| compound | symmetry | system | method | remark | result |
|---|---|---|---|---|---|
| Al3O3N | R-3m, #166 | C(O), at the chemical potential limit most favorable to the defect | ML-r²SCAN with HSE06 band edges | further charges may be stable | defect formation enthalpy with the Fermi energy at midgap 3.85 eV |
| TlAlP2 | P-4m2, #115 | V(P), at the chemical potential limit most favorable to the defect | ML-r²SCAN with HSE06 band edges | further charges may be stable | defect formation enthalpy with the Fermi energy at midgap 1.91 eV |
| ordered Mg0.5Zn0.5Se0.5S0.5 | P3m1, #156 | Li(Mg), at the chemical potential limit most favorable to the defect | ML-r²SCAN with HSE06 band edges | further charges may be stable | defect formation enthalpy with the Fermi energy at midgap 0.05 eV |
| BN | P63/mmc, #194 | Be(B) | an ML model of the study of a defect (r²SCAN+rVV10, against HSE06's band edges) | further charges may be stable | defect formation energy for a midgap Fermi level, minimized over the allowed atomic chemical potentials 1.52 eV |
| Ag2InBSe4 | I-4, #82 | V(Ag), at the chemical potential limit most favorable to the defect | ML-r²SCAN with HSE06 band edges | further charges may be stable | defect formation enthalpy with the Fermi energy at midgap 0.01 eV |
| TiPtGe | F-43m, #216 | B(Ge), at the chemical potential limit most favorable to the defect | ML-r²SCAN with HSE06 band edges | further charges may be stable | defect formation enthalpy with the Fermi energy at midgap 2.58 eV |
| In(NO3)3 | Cc | N on In's site | an ML model of the study of a defect (r²SCAN, against HSE06's band edges) | further charges may be stable | defect formation energy for a midgap Fermi level, minimized over the allowed atomic chemical potentials 3.01 eV |
| MgP2 | Pna21, #33 | Si(P) | an ML model of the study of a defect (r²SCAN, against HSE06's band edges) | further charges may be stable | defect formation energy for a midgap Fermi level, minimized over the allowed atomic chemical potentials 1.94 eV |
| Ba2LaNbO6 | Fm-3m, #225 | Nb(La), at the chemical potential limit most favorable to the defect | ML-r²SCAN with HSE06 band edges | further charges may be stable | defect formation enthalpy with the Fermi energy at midgap -2.16 eV |
| ordered HfGe0.5Si0.5O4 | I-4, #82 | H(i) | an ML model of the study of a defect (r²SCAN, against HSE06's band edges) | further charges may be stable | defect formation energy for a midgap Fermi level, minimized over the allowed atomic chemical potentials 1.48 eV |
| Ba5Sb4O15 | P-3m1, #164 | F(O), at the chemical potential limit most favorable to the defect | ML-r²SCAN with HSE06 band edges | further charges may be stable | defect formation enthalpy with the Fermi energy at midgap -0.73 eV |
| AgScSnSe3 | Pnma, #62 | Se(Ag), at the chemical potential limit most favorable to the defect | ML-r²SCAN+rVV10 with HSE06 band edges | further charges may be stable | defect formation enthalpy with the Fermi energy at midgap 1.20 eV |
| Sr2ZnTe3 | Pnma, #62 | V(Te), at the chemical potential limit most favorable to the defect | ML-r²SCAN with HSE06 band edges | further charges may be stable | defect formation enthalpy with the Fermi energy at midgap 1.87 eV |
| CdIn2GeAs4 | I-42m | interstitial H, in the growth that favours it most | ML-r²SCAN+rVV10 with HSE06 band edges | further charges may be stable | defect formation enthalpy with the Fermi energy at midgap 1.28 eV |
| Ca4Nb2O9 | P21/c, #14 | Pr(Ca), at the chemical potential limit most favorable to the defect | ML-r²SCAN with HSE06 band edges | further charges may be stable | defect formation enthalpy with the Fermi energy at midgap -1.65 eV |
| CuGa3S2Se2 | P-4m2, #115 | Ga(Cu), at the chemical potential limit most favorable to the defect | ML-r²SCAN with HSE06 band edges | further charges may be stable | defect formation enthalpy with the Fermi energy at midgap 0.87 eV |
| MnCoC3O3 | I41/amd, #141 | Ni(Co) | an ML model of the study of a defect (r²SCAN+rVV10, against HSE06's band edges) | further charges may be stable | defect formation energy for a midgap Fermi level, minimized over the allowed atomic chemical potentials 1.57 eV |
| Sr4Be2ZrSi3O14 | Cm | N on O's site | an ML model of the study of a defect (r²SCAN, against HSE06's band edges, with one trapped carrier's self-interaction removed) | further charges may be stable | defect formation energy for a midgap Fermi level, minimized over the allowed atomic chemical potentials 1.37 eV |
| Sr7W4O19 | C2/m, #12 | Cr(W) | an ML model of the study of a defect (r²SCAN, against HSE06's band edges) | further charges may be stable | defect formation energy for a midgap Fermi level, minimized over the allowed atomic chemical potentials 0.82 eV |
| Rb2HfO2F2 | I4/mmm, #139 | Rb(Hf), at the chemical potential limit most favorable to the defect | ML-r²SCAN with HSE06 band edges | further charges may be stable | defect formation enthalpy with the Fermi energy at midgap 2.68 eV |
| ThNI | P4/nmm, #129 | Te(I), at the chemical potential limit most favorable to the defect | ML-r²SCAN+rVV10 with HSE06 band edges | further charges may be stable | defect formation enthalpy with the Fermi energy at midgap 0.29 eV |
| PrTeI | Pmmn, #59 | As(i) | an ML model of the study of a defect (r²SCAN+rVV10, against HSE06's band edges) | further charges may be stable | defect formation energy for a midgap Fermi level, minimized over the allowed atomic chemical potentials 1.98 eV |
| BeGeN2 | P41212, #92 | Au(i) | an ML model of the study of a defect (r²SCAN, against HSE06's band edges) | further charges may be stable | defect formation energy for a midgap Fermi level, minimized over the allowed atomic chemical potentials 6.99 eV |
| AgAlP2S6 | Fdd2, #43 | N(S), at the chemical potential limit most favorable to the defect | ML-r²SCAN with HSE06 band edges | further charges may be stable | defect formation enthalpy with the Fermi energy at midgap 1.44 eV |